Approximate values from a learned model for known or invented materials:

crystal	symmetry	functional	absorption of a small sphere in water (700 to 1350 nm) [μm²/μm³]
NiP2V	P-3m1	ML-DFT-r2SCAN	5.08
InTaTi4	P4/mmm	ML-DFT-r2SCAN	4.56
YNi2Pd10	R-3	ML-DFT-r2SCAN	4.28
Al2PtSr	Cmcm	ML-DFT-r2SCAN	6.48
Ga4InTi5	Pmm2	ML-DFT-r2SCAN	5.57
Ir4Sn3V	P2/m	ML-DFT-r2SCAN	4.16
Ba6CuNi2	Immm	ML-DFT-r2SCAN	7.84
GeSe4Si3Y8	R3m	ML-DFT-r2SCAN	6.69
Hf6NZr3	Cmc2_1	ML-DFT-r2SCAN	4.57
CaIr2Rh2	P4/nmm	ML-DFT-r2SCAN	3.10
Al2AuIn2	P4/mbm	ML-DFT-r2SCAN	1.78
Au5Rh4Si6	Immm	ML-DFT-r2SCAN	5.44
Th3LaAl8	P3m1	ML-DFT-r2SCAN	3.27
Ge2InNi3Se3Te2	P6_3/mmc	ML-r2SCAN+rVV10	4.99
Sc2TeY	R-3m	ML-DFT-r2SCAN	6.67
BePd6Sb2	P-62m	ML-DFT-r2SCAN	5.49
CdIn4Sb4Se	R3m	ML-r2SCAN+rVV10	1.40
AsFeV6	Pm-3	ML-DFT-r2SCAN	2.73
BaRh2Ni5	Immm	ML-DFT-r2SCAN	4.01
Al5Ca5Sb	P-3	ML-DFT-r2SCAN	4.62
Al4Co8Y	P4/nbm	ML-DFT-r2SCAN	4.52
CaNi2Pd10	Fmmm	ML-DFT-r2SCAN	3.97
cubic Laves phase HoPt2	-	ML-DFT-r2SCAN	5.02
SrZnNiRu4Pt2	Cm	ML-DFT-r2SCAN	2.96